Estimates, from a fitted model

Each compound, then its ML-estimated band gap [eV]
LiEu2SiI3N2: 1.94
CaMgHgN2: 1.71
orthorhombic TaBi4F0.1Cl0.9O8 (Pna21): 2.93
Cu1.87Co0.13O: 2.38
orthorhombic Rb2AgBr2I (Pnma): 3.34
Sc0.9In0.1C8O5: 2.89
GaSnSe3: 1.67
BSeI: 2.81